Surrogate-model predictions

Formula; Space group; System; Theory; Remark; Result
HfZrO4; Pc; Li on Hf's site next to N on O's site, an ordered alloy; ML-DFT-HSE06; shallow levels aren't counted; (0/-1) CTL above the VBM 2.63 eV
alpha-quartz SiO₂; -; (S_O + K_Si) complex; surrogate DFT-HSE06; shallow levels aren't counted; (+1/-1) CTL above the VBM 2.44 eV
monoclinic HfO₂; P2₁/c; (Sn_Hf + N_O) complex; ML-DFT-HSE06; shallow levels aren't counted; (+2/-1) CTL above the VBM 1.74 eV
θ-Al₂O₃; C2/m; (Si_O + Ca_Al) complex; ML-estimated DFT-HSE06; shallow levels aren't counted; (0/-1) CTL above the VBM 3.5 eV
InGaZnO₄; P2/m; (Zn_O + Mn_Zn) complex, ordered arrangement of the alloy atoms; ML-estimated DFT-HSE06; shallow levels aren't counted; (0/-1) CTL above the VBM 2.55 eV
4H-SiC; -; (Vac_C + P_Si) complex; ML-DFT-HSE06; shallow levels aren't counted; (+1/0) CTL above the VBM 1.88 eV
wurtzite AlN; P63mc; Nb on Al's site next to interstitial Mn; ML-predicted DFT-HSE06; shallow levels aren't counted; (-1/-2) CTL above the VBM 5.55 eV
MgO; -; (Coᵢ + Fe_Mg) complex; ML-DFT-HSE06; shallow levels aren't counted; (+4/+3) CTL above the VBM 0.32 eV